Neural-network predictions for possibly hypothetical materials:

formula  space group  system  functional  remark  result
Mg2TeO5  C2/c  at a temperature of 300 K  ML-DFT (r2SCAN)  -  isotopically pure lattice thermal conductivity 10.4 W/(m K)
Bi7Nb3O18  P1  Mg on Bi's site, in the growth that favours it most  ML-r2SCAN with HSE06 band edges  further charges may be stable  formation energy with Fermi level in mid gap 0.86 eV
Ta(110)/CdF2(110) (fluorite type) interface  -  -  ML-r2SCAN+rVV10 with HSE06 band edges  -  electron barrier -0.02 eV
GdFeSb  Pnma  (210)-oriented surface  an ML model of the study of adsorption in HSE06 (starting from r2SCAN's structures)  -  adsorption energy of OH by HSE06 -1.50 eV
Tl2WO4  C2  -  ML-hybrid DFT (HSE06)  -  electronic permittivity 3.97
amorphous Co72B19P9  -  -  ML-DFT (r2SCAN)  a learned potential made the glass  formation energy -0.05 eV/atom
Ca11Te12As10  R3m  -  ML-DFT (r2SCAN)  -  shear modulus 18.9 GPa
amorphous Al2O3 with a crystalline Ni3W overlayer  -  -  ML-DFT (r2SCAN)  a learned potential made the glass; this method failed a lab check  effective work function 4.55 eV
Co2Ag2Bi2Te2P4Se13  P-1  -  ML-hybrid DFT (HSE06)  -  predicted band gap 1.60 eV
BaCu4Si2  Cmmm  (151)-oriented surface  ML-DFT (r2SCAN)  -  work function 3.30 eV
a-Te0.67Zr0.33Ox  -  -  ML-r2SCAN+rVV10  a learned potential made the glass  formation energy -1.93 eV/atom
Ni3WO6  C2/c  -  ML-DFT (r2SCAN)  -  formation energy -1.60 eV/atom